Calculated results with some random noise added

Compound  Symmetry  System  Functional  Remark  Result
HfZrO4  Pc  Sr on Hf's site next to Ta on Hf's site, an ordered alloy  approximate HSE06  the host may rearrange around Sr_Hf–Ta_Hf(+1)  charge transition level (+1/-1) below the conduction band minimum 4.77 eV
o-HfO2  Pca21  substitutional Y on the Hf sublattice beside C on the O site  approximate HSE06  the host may rearrange around C_O–Y_Hf(+3)  position of the +3/+1 level above the VBM 3.48 eV